{"compound": "YTaO4 (−111)–Au (001) interface", "method": "ML-r2SCAN+rVV10 with HSE06 band edges", "n-SBH [eV]": 2.30}
{"compound": "Fe3Tl/amorphous ZrO2 interface", "method": "ML-DFT (r2SCAN)", "remark": "a learned potential made the glass", "unrelaxed work of adhesion [J/m2]": 0.44}
{"compound": "amorphous Lu71Y15Fe14 oxynitride with 91% N", "method": "ML-r2SCAN with HSE06's shift", "remark": "a learned potential made the glass; this method failed a lab check", "estimated Tauc band gap [eV]": 2.77}
{"compound": "Pm-3m LaCd(111) on I-42d CuPN2(100)", "method": "ML-r2SCAN+rVV10 with HSE06 band edges", "remark": "this method failed a lab check", "n-SBH [eV]": 2.03}
{"compound": "ZrV/GaN (0001) interface", "method": "ML-r2SCAN with HSE06 band edges", "remark": "this method failed a lab check", "n-SBH [eV]": 0.73}
{"compound": "In0.0625Al0.625Ga0.3125N/AlxGa1−xN (x = 0.375), strained to In0.375Ga0.625N (0001)", "method": "ML-HSE06 with spin–orbit coupling", "remark": "this method failed a lab check", "conduction band offset Ec(Al0.375Ga0.625N) − Ec(In0.0625Al0.625Ga0.3125N) [eV]": -0.13}
{"compound": "TaNb5ZnNi4Mo5", "space_group": "#123", "method": "ML-DFT (r2SCAN)", "modulus of rigidity [GPa]": 80}
{"compound": "Nd3Sb4", "space_group": "I-43d", "method": "ML-DFT (r2SCAN)", "plasma frequency ωp [eV]": 2.56}
{"compound": "Fm-3m YH2(111) on C2/m As2Te3(100), fit 2", "method": "ML-r2SCAN+rVV10", "remark": "this method failed a lab check", "ideal work of separation [J/m2]": 1.14}
{"compound": "YNi2", "space_group": "#65", "system": "(001) face", "method": "ML-DFT (r2SCAN)", "E_vac − EF [eV]": 3.34}
{"compound": "PbZrxHf1−xO3 (x = 0.5)/BaSnO3, strained to Ba0.5Pb0.5ZrO3 (001)", "method": "an ML model of a dielectric-dependent hybrid with spin–orbit coupling", "remark": "this method failed a lab check", "valence band offset Ev(PbZr0.5Hf0.5O3) − Ev(BaSnO3) [eV]": 1.13}
{"compound": "amorphous Ga49Fe43Hf8 oxide", "method": "ML-r2SCAN with HSE06's shift", "remark": "a learned potential made the glass; this method failed a lab check", "estimated Tauc band gap [eV]": 3.93}
{"compound": "amorphous Ge30As20Se50", "method": "ML-r2SCAN+D3", "remark": "a learned potential made the glass", "energy of formation per atom [eV per atom]": -0.09}
{"compound": "In0.5Ga0.5As0.5625Sb0.4375/In0.25Al0.75Sb on GaSb(001)", "method": "ML-HSE06 with spin–orbit coupling", "remark": "this method failed a lab check", "valence band offset Ev(In0.5Ga0.5As0.5625Sb0.4375) − Ev(In0.25Al0.75Sb) [eV]": -0.03}
{"compound": "Li3MnPtO6", "space_group": "#5", "method": "ML-DFT (r2SCAN)", "modulus of rigidity [GPa]": 50}
{"compound": "RbAuTe4", "space_group": "#19", "system": "Mn on the Te site (Mn_Te)", "method": "ML-hybrid DFT (HSE06)", "remark": "further charges may be stable", "ε(+/0) − Ev [eV]": 0.09}
{"compound": "largely disordered Ba3Al/amorphous Al2O3 interface, with 4.5 interfacial O atoms per nm²", "method": "ML-DFT (r2SCAN)", "remark": "a learned potential made the glass; this method failed a lab check", "effective workfunction Φ_eff [eV]": 2.99}
{"compound": "NaRh5P3", "space_group": "#129", "method": "ML-DFT (r2SCAN)", "plasma frequency ωp [eV]": 3.12}
{"compound": "Zr4Bi2AsP", "space_group": "#164", "method": "ML-DFT (r2SCAN)", "bulk elastic modulus [GPa]": 111}
{"compound": "amorphous 80.2TiO2–12Al2O3–7.8Ta2O5 (mol%)", "method": "ML-DFT (r2SCAN)", "remark": "a learned potential made the glass", "energy of formation per atom [eV per atom]": -2.84}
{"compound": "amorphous 40.8La2O3–31ZrO2–28.2SiO2 (mol%)", "method": "ML-r2SCAN+rVV10", "remark": "a learned potential made the glass", "mass per unit volume [g/cm³]": 5.50}
{"compound": "CaHf6Mg3ZrMn3O21", "space_group": "#146", "method": "ML-r2SCAN+U", "hole effective mass mh* [m_0]": 18.7}
{"compound": "MgV2I6", "space_group": "#160", "method": "ML-r2SCAN+rVV10", "electron band mass [m_0]": 2.71}
{"compound": "Fe5Ni11GeB3", "space_group": "Amm2", "system": "(111) surface", "method": "ML-DFT (r2SCAN)", "E_vac − EF [eV]": 4.67}